Estimates from a network trained on simulations for known or invented materials:

## amorphous Si51N49 at 1.716 g/cm³
ML-r2SCAN+rVV10 results
remark: a learned potential made the glass
E: 99 GPa

## GdCo₄B in R3̄c, (011̄8) face
ML-r2SCAN+rVV10 results
electron work function: 3.9 eV

## Ag2Au7Al2 in Fm-3m, (221) surface
ML-r2SCAN meta-GGA results
specific surface energy: 0.9 J/m^2

## a-Ga₀.₉Ho₀.₁O₁.₅/GaN
ML-r2SCAN with hybrid band edges results
remark: a learned potential made the glass; this method failed a lab check; 4f levels left out
electron tunneling barrier: 0.5 eV